| compound | space group | system | theory | remark | result |
|---|---|---|---|---|---|
| InTi₃N₂ | P6₃/mmc | neutral vacancy on the indium sublattice, In-rich | ML-r2SCAN meta-GGA | - | E_f 2.20 eV |
| Sc₂(TeO₃)₃ | Pnma | - | ML-r2SCAN meta-GGA | - | electron band mass 1.94 m_e |
| YScBO₂ | Fm3̄m | neutral vacancy on the oxygen sublattice, O-rich | ML-r2SCAN meta-GGA | - | E_f 6.47 eV |
| W | Pm-3n | dilute Bi solute | ML-r2SCAN meta-GGA | - | solution energy relative to the elemental solute 3.85 eV |
| AlBi₂RhSe₆ | C2/m | - | ML-HSE06 hybrid DFT | - | predicted band-gap energy 1.05 eV |
| I4/mmm MoSi₂(001) on top of R3̄ Zn₂SiO₄(123̄1̄), fit 2 | - | - | ML-r2SCAN+rVV10 | this method failed a lab check | W_sep 1.88 J m⁻² |
| amorphous Ca66Si21Se13 oxide | - | - | ML-r2SCAN+rVV10 | a learned potential made the glass | ΔE_form -3.03 eV atom⁻¹ |
| Tl₃Cr₂BiAs₆ | F222 | - | ML-r2SCAN+rVV10 | - | ω_p 2.25 eV |
| P6₃/m PrBr₃(101̄0) on top of P6₃/mmc InGaO₃(0001) | - | - | ML-r2SCAN+rVV10 | this method failed a lab check | W_sep 0.43 J m⁻² |
| TiMoTc2 | Fm-3m | - | ML-r2SCAN meta-GGA | - | shear modulus μ 127 GPa |
| Sc₂InSi₆Ni₆Ru₂ | R3̄ | - | ML-r2SCAN meta-GGA | - | bulk modulus K 171 GPa |
| P4/nmm InBi(001) on top of I4̄2d CuInS₂(101), fit 2 | - | - | ML-r2SCAN+rVV10 | this method failed a lab check | W_sep 0.40 J m⁻² |